CuAu(101) on TiAl-ended Ti3AlC(111) (antiperovskite structure) by ML-r2SCAN+rVV10 → vertical distance across the interface 2.12 Å
CaAuZn11 (C2/m, no. 12) by ML-DFT (r2SCAN) → (ρλ)_max (worst transport axis) 14.7 ×10⁻¹⁶ Ω m²
film of hexagonal HfB2(10-11) on cubic Ir2P(100), fit 3 by ML-r2SCAN+rVV10 → ΔΦ (HfB2 relative to Ir2P) -0.78 eV
SbICl6 (P-1, no. 2) by ML-r2SCAN+rVV10 → V/N 30.4 Å³/atom
Mg3PtAu (Fmmm, no. 69) by ML-DFT (r2SCAN) → C33 146 GPa
Ca2SnIr2 (Immm) by ML-DFT (r2SCAN) → reflectance (λ = 650 nm) 47.0 %
SrCa7Si8O24 (R32, no. 155) by ML-DFT (r2SCAN) → maximum phonon gap 144 cm^-1
Na6Y4Ga4TeO19 (R3m, no. 160) by ML-r2SCAN shifted to the HSE06 gap → index of refraction at 589 nm 1.77
Co(CO3)F (Pnma) by ML-r2SCAN+U → density-of-states mass m_d* for holes 11.1 m_0
Na7NbO6 (R3, no. 146) by ML-r2SCAN shifted to the HSE06 gap → birefringence value (Δn) at λ = 589 nm 0.0193
Cs2NaCrF6 (Fm-3m, no. 225) by ML-r2SCAN+U → energy difference from the first conduction band to the next with the same spin 0.05 eV
PtAlTaO6 (P42nm, no. 102) by ML-DFT (r2SCAN) → C11 311 GPa
Sc3AlC (P-31m, no. 162) by ML-DFT (r2SCAN) → lattice vibrational free energy at 200 K 38.8 meV atom⁻¹
silver hexachlororhenate(IV) (Ag2ReCl6) (P-1, no. 2) by ML-r2SCAN+rVV10 → maximum atomic magnetic moment μ_max 1.75 μ_B
NbZn3Al3 (R-3m, no. 166) by ML-DFT (r2SCAN) → ε_2 at 633 nm 11.6
Ba2AgCuS2F2 (P-4m2, no. 115) by ML-DFT (r2SCAN) → V/N 19.9 Å³/atom
(100) TiMnSi surface (Pnma, no. 62) by ML-DFT (r2SCAN) → mean in-plane tensile surface stress -0.01 N/m
Y4HfAl3Pd2Au7 (P-62m) by ML-DFT (r2SCAN) → average speed of sound 2.11 km/s
Sr3CaSe4 (Cmmm) by ML-r2SCAN+rVV10 → Debye temperature from the mean phonon frequency 245 K
Pt5GeAs (I4/mmm, no. 139) by ML-DFT (r2SCAN) → C33 251 GPa
indium(III) phosphide (InP) (F-43m, no. 216), Ca at the In position by ML-r2SCAN+rVV10, against HSE06's band edges → energy separation between the deepest defect level and the nearest band edge 0.199 eV
PdAgAu6 (P4/mmm, no. 123) by ML-DFT (r2SCAN) → bulk modulus under hydrostatic loading 152 GPa
GeSbTe2I (R-3m, no. 166) by ML-r2SCAN+rVV10 shifted to the HSE06 gap → birefringence value (Δn) at λ = 589 nm 1.23
Ca2Nb10AuO18 (P1, no. 1) by ML-DFT (r2SCAN) → Poisson's coefficient ν 0.311
ZnInGaTeSe3 (P1, no. 1) by ML-r2SCAN+rVV10 and r2SCAN → maximum longitudinal piezoelectric stress coefficient 0.22 C m⁻²
ordered Cd0.5Mg0.5O (Pmn21, no. 31) by ML-r2SCAN + spin-orbit coupling → spin-splitting energy ΔE (CB) 0.0 meV
Ag2Rh2HfS6 (C2/m) by ML-r2SCAN + spin-orbit coupling → spin-splitting strength α in the conduction band 0.0000 eV Å
Sc9ZrSn2 (P4/mmm, no. 123) by ML-DFT (r2SCAN) → figure of merit ρ_0λ 31.9 ×10⁻¹⁶ Ω m²
Zr2SiPd6O18 (Pnnm, no. 58) by ML-r2SCAN + spin-orbit coupling → E_g (r2SCAN+SOC) 0.65 eV
Cu6Sr (P4/mmm, no. 123) by ML-DFT (r2SCAN) → imaginary dielectric function ε_2 (interband only) at 1 eV 26.5
Sc4Bi4SbPSe6 (R3, no. 146) by ML-r2SCAN+rVV10 → imaginary dielectric function ε_2 (interband only) at 3 eV 14.9
cubic MgTe2(110) deposited on orthorhombic BaTiO3(010) by ML-r2SCAN+rVV10 with HSE06 band edges → conduction band offset E_c(MgTe2) − E_c(BaTiO3) 0.83 eV